Machine-learning estimates, not calculations

We ran ML-r2SCAN+rVV10 on RuAl (110) on top of MgB2 (10-11) and found that its work of interfacial separation is 3.74 J/m^2.